## RhRu4Zn7 [P-3m1]
ML-r2SCAN results
spin polarization at the Fermi level: -14 %